Predictions of a model fitted to DFT (not simulated directly):

compound	symmetry	theory	ε(0)
rhombohedral Ni$_{2}$CsSiAsO$_{7}$	R$\bar{3}$	ML-r²SCAN+U, with HSE06's ε∞	7.3